Estimated by a model fitted to DFT

{"compound": "Fddd TiGe2(001) on Pnma GeS(100)", "method": "surrogate r2SCAN+rVV10", "remark": "this method failed a lab check: work of separation", "interface separation energy [J m-2]": 0.76}